non-crystalline Si13Sb10S77 (at.%) was studied in ML-r²SCAN+D3 (remark: a learned potential made the glass), where its estimated electronic gap not counting tail states equals 2.10 eV.
Within ML-DFT-r2SCAN, B5Cu3GaKO11(110) (P4/n) is found to have an E_surf of 0.52 J/m2.